Estimated by a model fitted to DFT

| compound | symmetry | case | functional | result |
|---|---|---|---|---|
| monoclinic HfO2 | - | nearest-neighbour configuration of Mn substituting for Hf and Nb substituting for Hf | estimated HSE06 | charge-conserving binding energy for Mn_Hf(-2) + Nb_Hf(+1) → Mn_Hf–Nb_Hf(-1) 0.71 eV |
| C-type Y2O3 | - | Ti on Y's site next to a vacancy of Y | estimated HSE06 | binding energy for all-neutral constituents 2.82 eV |
| monoclinic ZrO2 | - | Al_Zr-As_O complex | ML-HSE06 | energy lowering upon pairing, Al_Zr(-1) + As_O(+5) → Al_Zr–As_O(+4) 3.49 eV |
| α-Al2O3 | - | complex of Ca substituting for Al and a F_i interstitial | ML-estimated HSE06 | binding energy for Ca_Al(+1) + F_i(+1) → Ca_Al–F_i(+2) 0.77 eV |
| zincite (ZnO) | - | Ga on O's site next to interstitial Be | ML-predicted HSE06 | binding energy (positive if they attract) (Ga_O(+3) + Be_i(+2) → Ga_O–Be_i(+5)) -1.8 eV |
| 4H-SiC | - | nearest-neighbor pair of a sodium atom at an interstitial site and a copper atom at an interstitial site | estimated HSE06 | association energy for Cu_i(+1) + Na_i(+1) → Cu_i–Na_i(+2) -0.13 eV |
| crystalline InGaZnO4, with Ga and Zn ordered in rows | - | complex of Lu in place of one Zn atom and Sc substituting for Zn | ML-HSE06 | reaction energy gain for Lu_Zn(+1) + Sc_Zn(+1) → Lu_Zn–Sc_Zn(+2) -0.19 eV |
| anatase (TiO2) | - | Na_Ti-Na_i pair | ML-HSE06 | energy released by the reaction Na_Ti(+1) + Na_i(+1) → Na_Ti–Na_i(+2) 0.19 eV |
| bulk hexagonal BN | - | P at a site normally held by N adjacent to Ti occupying one B site | ML-predicted HSE06 | binding energy (positive if they attract) (Fermi level at the conduction band's bottom) 1.03 eV |
| hafnon, HfSiO4 | - | complex of aluminum in place of one silicon atom and silicon substituting for oxygen | ML-estimated HSE06 | complex binding energy with E_F at mid-gap 0.31 eV |
| 2H-MoS2 | P63/mmc | Ti at a site normally held by Mo paired with substitutional Ga on the Mo site at nearest-neighbour distance | surrogate HSE06 | binding energy (positive if they attract) (Fermi level at the conduction band's bottom) -1.62 eV |
| diamond cubic Si | Fd-3m | Bi_Si-Sc_Si complex | ML-estimated HSE06 | complex binding energy, Bi_Si(+1) + Sc_Si(-1) → Bi_Si–Sc_Si(0) 0.75 eV |
| In0.5Ga0.5As, with In and Ga in alternate (001) planes (the real alloy is mostly random) | - | Na on Ga's site next to S on As's site | ML-predicted HSE06 | binding energy of the pair in charge state -1 1.17 eV |
| rutile GeO2 | - | interstitial Mn next to interstitial Ni | surrogate HSE06 | defect-pair binding energy for Mn_i(+2) + Ni_i(+1) → Mn_i–Ni_i(+3) -0.34 eV |
| hexagonal La2O3 | - | F_O-Zr_La complex | ML-predicted HSE06 | binding energy (positive if they attract) (Fermi level at mid-gap) 0.17 eV |
| rhombohedral perovskite LaAlO3 | - | complex of substitutional Ba on the La sublattice and a Be_i interstitial | surrogate HSE06 | binding energy with the Fermi level at mid-gap 0.45 eV |
| zinc-blende BAs | - | Zn_B substitutional defect next to the Ca-on-B substitution | estimated HSE06 | association energy for Ca_B(+1) + Zn_B(-1) → Ca_B–Zn_B(0) 0.59 eV |
| zinc-blende GaAs | F-43m | Ba at a site normally held by Ga with the Sb_Ga substitutional defect as its nearest neighbour | ML-HSE06 | binding energy with pair and constituents neutral 1.58 eV |
| wurtzite GaN | - | substitutional tantalum on the gallium sublattice paired with an extra, interstitial nitrogen atom | ML-predicted HSE06 | binding energy of the +1 complex 2.13 eV |
| sinoite (Si2N2O) | - | Cl occupying one N site next to a single N vacancy | ML-HSE06 | binding energy evaluated at the valence band's top -1.87 eV |
| zinc-blende ZnS | F-43m | Y-on-Zn substitution in the first coordination shell of Ba on the Zn sublattice | ML-predicted HSE06 | binding energy (positive if they attract) (between neutral defects) 0.09 eV |
| α-quartz SiO2 | - | Cu_i-Fe_i pair | surrogate HSE06 | binding energy of the +2 complex -0.9 eV |
| zircon, ZrSiO4 | - | Cd on Si's site next to W on Si's site | estimated HSE06 | association energy for Cd_Si(-2) + W_Si(0) → Cd_Si–W_Si(-2) 0.15 eV |
| zinc-blende InP | - | manganese on the indium site paired with silicon substituting for indium | ML-estimated HSE06 | binding energy when E_F lies at the conduction band's bottom 0.3 eV |